formula & space group & functional & formation energy per atom [eV atom⁻¹] \\
\hline
CsAgSnBr$_6$ & P312, trigonal & ML-r2SCAN+rVV10 & -0.97 \\